Surrogate-model predictions

4H-SiC, first-neighbour pair formed by a single As atom replacing Si and As on the C sublattice | surrogate HSE06 (remark: shallow levels aren't counted) | thermodynamic +1/0 level above the valence band 2.65 eV